# Machine-learning estimates for possibly hypothetical materials (not simulated directly)

MgNbZrLaOx glass (Mg:Nb:Zr:La = 49:20:19:12); ML-r2SCAN with HSE06's shift (remark: a learned potential made the glass; this method failed a lab check); n (λ = 633 nm): 1.998